KTbS₂ (101̄4)/SrP (101̄0), fit 2 | ML-r2SCAN+rVV10 with HSE06 band edges (remark: 4f levels left out) | ΔE_c (KTbS₂ relative to SrP) -0.11 eV
LaFeO₃ (100)/xenotime ErPO₄ (100), fit 2 | ML-r2SCAN+rVV10 with HSE06 band edges (remark: 4f levels left out) | ΔE_c (LaFeO₃ relative to ErPO₄) -3.16 eV